Approximate values from a learned model for materials that may not exist.

Compound, Theory, Remark, Result
junction between Si0.0625Ge0.875Sn0.0625 and Si on GaAs(110), ML-HSE06 + spin-orbit coupling, this method failed a lab check, valence band offset (Si0.0625Ge0.875Sn0.0625 relative to Si) 0.69 eV
junction between In0.375Ga0.625As0.4375Sb0.5625 and Al0.4375In0.5625As on InAs0.9375Sb0.0625(110), ML-HSE06 + spin-orbit coupling, this method failed a lab check, valence band offset (In0.375Ga0.625As0.4375Sb0.5625 relative to In0.5625Al0.4375As) 0.52 eV
junction between Ga0.8125In0.1875N and Al0.6875In0.3125N on GaN(10−10), ML-HSE06 + spin-orbit coupling, this method failed a lab check, valence band offset (In0.1875Ga0.8125N relative to In0.3125Al0.6875N) 0.24 eV
junction between Ge0.4375Si0.5625 and Ge0.25Si0.75 on Si(001), ML-HSE06 + spin-orbit coupling, this method failed a lab check, valence band offset (Si0.5625Ge0.4375 relative to Si0.75Ge0.25) 0.19 eV
junction between In0.25Al0.75As0.375P0.625 and Ge0.28125Si0.71875 on Si(110), ML-HSE06 + spin-orbit coupling, this method failed a lab check, valence band offset (In0.25Al0.75As0.375P0.625 relative to Si0.71875Ge0.28125) -0.47 eV
In0.25Al0.3125Ga0.4375As0.6875Sb0.3125/In0.1875Al0.375Ga0.4375As on InP(001), ML-HSE06 + spin-orbit coupling, this method failed a lab check, valence band offset (In0.25Al0.3125Ga0.4375As0.6875Sb0.3125 relative to In0.1875Al0.375Ga0.4375As) 0.27 eV
junction between Ge0.78125Si0.21875 and Ge0.90625Si0.09375 on In0.125Ga0.875P(001), ML-HSE06 + spin-orbit coupling, this method failed a lab check, valence band offset (Si0.21875Ge0.78125 relative to Si0.09375Ge0.90625) -0.14 eV
junction between Ga0.3125Al0.6875N and In0.125Al0.4375Ga0.4375N on GaN(10−10), ML-HSE06 + spin-orbit coupling, this method failed a lab check, valence band offset (Al0.6875Ga0.3125N relative to In0.125Al0.4375Ga0.4375N) -0.23 eV
junction between Ga0.5625Al0.4375As and In0.0625Al0.3125Ga0.625As on GaSb(110), ML-HSE06 + spin-orbit coupling, this method failed a lab check, valence band offset (Al0.4375Ga0.5625As relative to In0.0625Al0.3125Ga0.625As) -0.05 eV
junction between Sn0.09375Ge0.90625 and Ge0.40625Si0.59375 on Si0.5Ge0.5(001), ML-HSE06 + spin-orbit coupling, this method failed a lab check, valence band offset (Ge0.90625Sn0.09375 relative to Si0.59375Ge0.40625) 0.79 eV
junction between In0.6875Ga0.3125As0.75P0.25 and Al0.4375In0.5625As on InP(110), ML-HSE06 + spin-orbit coupling, this method failed a lab check, valence band offset (In0.6875Ga0.3125As0.75P0.25 relative to In0.5625Al0.4375As) 0.14 eV
junction between In0.5Al0.0625Ga0.4375As and Mg0.25Cd0.75S on Zn0.625Cd0.375Se(001), ML-HSE06 + spin-orbit coupling, this method failed a lab check, valence band offset (In0.5Al0.0625Ga0.4375As relative to Cd0.75Mg0.25S) 1.62 eV
junction between ZnSe and CdSe on GaAs(110), ML-HSE06 + spin-orbit coupling, this method failed a lab check, valence band offset (ZnSe relative to CdSe) -0.38 eV
junction between Ga0.5625Al0.4375As and Ga0.9375Al0.0625As on InP(001), ML-HSE06 + spin-orbit coupling, this method failed a lab check, valence band offset (Al0.4375Ga0.5625As relative to Al0.0625Ga0.9375As) -0.21 eV
junction between Ga0.6875Al0.3125Sb and Al0.0625In0.9375P on InP(001), ML-HSE06 + spin-orbit coupling, this method failed a lab check, valence band offset (Al0.3125Ga0.6875Sb relative to In0.9375Al0.0625P) 1.18 eV
junction between InP0.5As0.5 and AlP on InP(001), ML-HSE06 + spin-orbit coupling, this method failed a lab check, valence band offset (InAs0.5P0.5 relative to AlP) 0.48 eV
junction between Ga0.4375In0.5625As and Al0.1875In0.8125As on InP(110), ML-HSE06 + spin-orbit coupling, this method failed a lab check, valence band offset (In0.5625Ga0.4375As relative to In0.8125Al0.1875As) -0.01 eV
junction between In0.1875Al0.8125As0.6875P0.3125 and Al0.9375In0.0625As on GaAs(001), ML-HSE06 + spin-orbit coupling, this method failed a lab check, valence band offset (In0.1875Al0.8125As0.6875P0.3125 relative to In0.0625Al0.9375As) -0.06 eV
junction between AlSb0.4375As0.5625 and In0.4375Ga0.5625As0.25P0.75 on InP(110), ML-HSE06 + spin-orbit coupling, this method failed a lab check, valence band offset (AlAs0.5625Sb0.4375 relative to In0.4375Ga0.5625As0.25P0.75) 0.12 eV
In0.875Al0.125As/In0.125Al0.875As0.5Sb0.5 on GaSb(001), ML-HSE06 + spin-orbit coupling, this method failed a lab check, valence band offset (In0.875Al0.125As relative to In0.125Al0.875As0.5Sb0.5) -0.08 eV
junction between InP and In0.25Al0.75As0.3125Sb0.6875 on AlAs(001), ML-HSE06 + spin-orbit coupling, this method failed a lab check, valence band offset (InP relative to In0.25Al0.75As0.3125Sb0.6875) -0.94 eV
junction between Al0.3125In0.6875As and MgSe on In0.375Al0.625As(001), ML-HSE06 + spin-orbit coupling, this method failed a lab check, valence band offset (In0.6875Al0.3125As relative to MgSe) 1.81 eV
junction between Al0.75In0.25N and Ga0.0625Al0.9375N on GaN(0001), ML-HSE06 + spin-orbit coupling, this method failed a lab check, valence band offset (In0.25Al0.75N relative to Al0.9375Ga0.0625N) 0.31 eV
junction between In0.25Ga0.75As0.1875P0.8125 and Ga0.3125Al0.6875Sb on GaAs(001), ML-HSE06 + spin-orbit coupling, this method failed a lab check, valence band offset (In0.25Ga0.75As0.1875P0.8125 relative to Al0.6875Ga0.3125Sb) -1.15 eV
junction between AlP0.375As0.625 and AlSb0.4375As0.5625 on GaAs(110), ML-HSE06 + spin-orbit coupling, this method failed a lab check, valence band offset (AlAs0.625P0.375 relative to AlAs0.5625Sb0.4375) -0.93 eV
junction between In0.3125Al0.4375Ga0.25N and Ga0.9375Al0.0625N on GaN(10−10), ML-HSE06 + spin-orbit coupling, this method failed a lab check, valence band offset (In0.3125Al0.4375Ga0.25N relative to Al0.0625Ga0.9375N) 0.07 eV
junction between InP0.6875As0.3125 and InP0.875As0.125 on InAs(110), ML-HSE06 + spin-orbit coupling, this method failed a lab check, valence band offset (InAs0.3125P0.6875 relative to InAs0.125P0.875) 0.06 eV
junction between CdSe and In0.125Al0.5Ga0.375As0.25Sb0.75 on InAs(110), ML-HSE06 + spin-orbit coupling, this method failed a lab check, valence band offset (CdSe relative to In0.125Al0.5Ga0.375As0.25Sb0.75) -1.23 eV
junction between ZnSe0.875S0.125 and In0.375Al0.125Ga0.5As0.5625P0.4375 on GaAs(110), ML-HSE06 + spin-orbit coupling, this method failed a lab check, valence band offset (ZnS0.125Se0.875 relative to In0.375Al0.125Ga0.5As0.5625P0.4375) -0.85 eV
junction between In0.3125Al0.375Ga0.3125As0.4375P0.5625 and ZnSe0.5S0.5 on GaAs(001), ML-HSE06 + spin-orbit coupling, this method failed a lab check, valence band offset (In0.3125Al0.375Ga0.3125As0.4375P0.5625 relative to ZnS0.5Se0.5) 0.70 eV
junction between Ga0.6875In0.3125N and In0.0625Al0.375Ga0.5625N on GaN(0001), ML-HSE06 + spin-orbit coupling, this method failed a lab check, valence band offset (In0.3125Ga0.6875N relative to In0.0625Al0.375Ga0.5625N) 0.54 eV
junction between In0.9375Ga0.0625As0.5625P0.4375 and GaSb0.75As0.25 on AlSb(001), ML-HSE06 + spin-orbit coupling, this method failed a lab check, valence band offset (In0.9375Ga0.0625As0.5625P0.4375 relative to GaAs0.25Sb0.75) -0.56 eV